A fitted model's guesses for materials that may not exist (not first-principles results):

When hexagonal Ta9B8 (space group P-6m2) is calculated with ML-r2SCAN, the G is 203 GPa. When triclinic RaAg2SiTe3Se (space group P1) is calculated with ML-r2SCAN+rVV10, the G is 12.4 GPa. We ran ML-r2SCAN+U on V2Si3RhO9F3 (space group Cc) and found that its G is 48.7 GPa. We ran ML-r2SCAN+U on orthorhombic Ca2In2S5 (space group Ima2) and found that its G is 21.5 GPa.